Q: What does ML-DFT (r2SCAN) give for the (01-12) GaNaO4Si surface (R3, #146) (from the bulk band edges)?
A: The E_vac − E_VBM is 7.3 eV.

Q: What does ML-DFT (r2SCAN) give for the (110) TaV4 surface (I4/m, #87)?
A: The work function Φ is 3.8 eV.

Q: What does ML-r²SCAN+U+rVV10 give for NaLiCa8Cr2O12 (P-1)?
A: The enthalpy of formation is -2.9 eV/atom.

Task: estimate the ML-r²SCAN with HSE06 band edges result for As on P's site in IrP2 (P21/c) (in the growth that favours it most) (remark: further charges may be stable).
Answer: formation energy with the Fermi level at midgap 0.1 eV